Estimates from a network trained on simulations:

largely disordered Ca3Ir on an a-Al2O3 substrate was studied in ML-r²SCAN (remark: a learned potential made the glass; this method failed a lab check), where its effective work function equals 3.18 eV.